Machine-learning estimates, not calculations

According to estimated r2SCAN+rVV10, hexagonal ScB2(11-20) covered by β′-TaRu(110) has an ideal work of separation (W_sep) of 4.78 J/m2.
According to estimated r2SCAN+rVV10, tetragonal FePt(100) covered by cubic LaMg(100) has an ideal work of separation (W_sep) of 3.53 J/m2.
According to estimated r2SCAN+rVV10, tetragonal XeF2(101) covered by tetragonal HfO2(001) has an ideal work of separation (W_sep) of 0.52 J/m2.
At the estimated r2SCAN+rVV10 level, rhombohedral RbTbS2(10-14) covered by tetragonal BaTe3(101) shows an ideal work of separation (W_sep) of 0.54 J/m2.
According to estimated r2SCAN+rVV10, cubic Lu2O3(110) covered by cubic Gd2O3(110) has an ideal work of separation (W_sep) of 2.77 J/m2.
At the estimated r2SCAN+rVV10 level, hexagonal BN(0001) covered by cubic SrZrO3(100) shows an ideal work of separation (W_sep) of 0.47 J/m2.
At the estimated r2SCAN+rVV10 level, P63/mmc Ti2GaN(0001) on P42/mnm RuO2(101) shows an ideal work of separation (W_sep) of 5.85 J/m2.
According to estimated r2SCAN+rVV10, Pm-3m YZn(110) on P-6m2 TaN(10-10) has an ideal work of separation (W_sep) of 2.56 J/m2.
According to estimated r2SCAN+rVV10, C15 YNi2(110) covered by body-centered tetragonal In(110) has an ideal work of separation (W_sep) of 2.64 J/m2.
According to estimated r2SCAN+rVV10, L12 VRh3(100) covered by cubic TiC(100) has an ideal work of separation (W_sep) of 3.99 J/m2.
According to estimated r2SCAN+rVV10, anti-Ruddlesden-Popper Ca4P2O(001) covered by tetragonal Mo2B(101) (remark: this method failed a lab check: work of separation) has an ideal work of separation (W_sep) of 1.84 J/m2.
At the estimated r2SCAN+rVV10 level, cubic RbF(100) covered by cubic YPt3(110) (remark: this method failed a lab check: work of separation) shows an ideal work of separation (W_sep) of 0.94 J/m2.